Estimates, from a fitted model

# ML-estimated thermal conductivity λ [W/(cm K)]; ML-estimated shear modulus G [GPa]; ML-estimated Debye temperature [K]; ML-estimated enthalpy of formation [eV/atom]
K3Er3Ta4S16 = 0.012 17.9 206 -1.6
BaZrSe3 [No. 62] = 0.009 27.6 226 -1.9
Sr0.0001Ca1.008Mg0.984Mn0.0029Fe0.005C2O6 = 0.057 47.0 581 -2.4
Ta13.25Nb0.75CuS2 [R-3] = 0.024 91 270 -0.29
LiSrSn = 0.017 22.6 244 -0.58
BaSn0.77Ge0.23S2 [No. 14] = 0.009 17.5 202 -1.4
Cd3ZnTe4 = 0.026 16.0 173 -0.52
NCl3 = 0.016 4.41 160 0.09
K2TiBr6 = 0.0061 7.2 146 -1.7
Mn2O [No. 224] = 0.10 60 435 -1.1
LaB4IO8 = 0.028 28.4 354 -2.7
Sc0.73Ge0.27N = 0.077 121 702 -1.6
Zr0.8Ti0.2CoSb = 0.12 80 394 -0.76
Sr6Al2InGa4Sb11 = 0.012 22.6 215 -0.67
Sr2HoClO6 = 0.013 41.3 368 -2.4
Ta2Ni0.99Fe0.01S5 = 0.041 28.8 256 -1.0